Estimated by a model fitted to DFT

crystal	theory	remark	result
Ti3Ge(110) (I-4)/CdSe(11-20) (P63mc) stack	estimated r2SCAN+rVV10	this method failed a lab check: work of separation	ideal work of separation (W_sep) 1.65 J/m²
Cu(100) (Fm-3m)/BiGaO3(100) (Pcca) stack	estimated r2SCAN+rVV10	this method failed a lab check: work of separation	ideal work of separation (W_sep) 1.26 J/m²
P42/mnm TaO2(110) on Fd-3m Si(111)	estimated r2SCAN+rVV10	this method failed a lab check: work of separation	ideal work of separation (W_sep) 2.06 J/m²
YIr2(100) (Fd-3m)/ZnGeN2(010) (Pna21) stack	estimated r2SCAN+rVV10	this method failed a lab check: work of separation	ideal work of separation (W_sep) 2.89 J/m²
LiZn(111) (Fd-3m)/CoSi2(111) (Fm-3m) stack	estimated r2SCAN+rVV10	-	ideal work of separation (W_sep) 2 J/m²
Mg-terminated KMgF3(001) covered by Os(0001)	estimated r2SCAN+rVV10	this method failed a lab check: a work of adhesion's change between two substrates	separation work 0.59 J/m²
HoS(100) (Fm-3m)/LiCl(100) (Fm-3m) stack	estimated r2SCAN+rVV10	this method failed a lab check: work of separation	ideal work of separation (W_sep) 0.51 J/m²
V3B4(112) (Immm)/BPO4(100) (I-4) stack	estimated r2SCAN+rVV10	this method failed a lab check: work of separation	ideal work of separation (W_sep) 0.79 J/m²
TiW(100) (Fd-3m) [bcc (100)]/SrMg2N2(0001) (P-3m1) stack	estimated r2SCAN+rVV10	this method failed a lab check: work of separation	ideal work of separation (W_sep) 2.24 J/m²
P-62m Pd2Ge(11-21) on P63/mmc Mg(10-11)	estimated r2SCAN+rVV10	-	ideal work of separation (W_sep) 2.32 J/m²
YP(100) (Fm-3m)/CdP2(100) (Pna21) stack	estimated r2SCAN+rVV10	this method failed a lab check: work of separation	ideal work of separation (W_sep) 0.66 J/m²
BaPd(010) (Cmcm)/AgLaOS(001) (P4/nmm) stack	estimated r2SCAN+rVV10	this method failed a lab check: work of separation	ideal work of separation (W_sep) 1.69 J/m²